Estimated by a model fitted to DFT

crystal; functional; remark; work of separation [J/m²]
Pm-3m HoHg(111) on Fd-3m Ge(111); estimated r2SCAN+rVV10; this method failed a lab check: work of separation; 2.42